Properties predicted by machine learning for possibly hypothetical materials

ML-r2SCAN+rVV10 run on film of monoclinic CaGa₄O₇(100) on cubic calcium sulfide (100) (remark: this method failed a lab check) finished: ideal work of separation (W_sep) = 1.52 J m-2
ML-HSE06 hybrid DFT run on As2 Te3 (C2/m), C-on-As substitution (C_As) (remark: further charges may be stable) finished: (0/−) CTL above the VBM = 0.14 eV
an ML model of a dielectric-dependent hybrid+SOC run on barium stannate/Sr₀.₅Ba₀.₅ZrO₃ heterojunction, strained to LaScO₃ (001) (remark: this method failed a lab check) finished: valence band step from the second layer to the first layer = -0.12 eV
ML-r2SCAN meta-GGA run on F12 Ge4 Ru3 Sc11 Zn2 (C2/m) finished: estimated electronic band gap = 0.00 eV